Predictions of a model fitted to DFT (not calculations)

According to ML-r2SCAN, the (001) face of NdZrPd (space group No. 62) has a WF of 2.85 eV. According to ML-r2SCAN+rVV10, the (102) face of In7AlP8 (space group No. 5) has an ionization potential (IP) of 5.51 eV.